Q: What does ML-r2SCAN with HSE06's shift give for Hf0.43Si0.29Al0.28O1.33N0.353 glass (remark: a learned potential made the glass; this method failed a lab check)?
A: The estimated Tauc gap is 4.5 eV.

Q: What does ML-r2SCAN+rVV10 give for Fr2K3NiSb3 (P-1)?
A: The mean electron mass is 1.4 m_e.